Compound	Symmetry	Method	Result
Mg12Zn6Au	I4/m	ML-r2SCAN meta-GGA	vt 2.18 km/s
Cu2MnGeSe4	Pmn21	ML-r2SCAN meta-GGA	elastic stiffness C44 21.9 GPa